These calculated values have been blurred a little, so none is exact

We ran approximate HSE06 on aluminum on the hafnium site paired with tantalum on the hafnium site in HfO2 (space group Pca21) (remark: some electrons of Al_Hf–Ta_Hf(-6) may be the host's own; Al_Hf–Ta_Hf(-6) may not be converged; some electrons of Al_Hf–Ta_Hf(-8) may be the host's own; Al_Hf–Ta_Hf(-8) may not be converged) and found that its transition level above valence band (-6/-8) is 5.98 eV.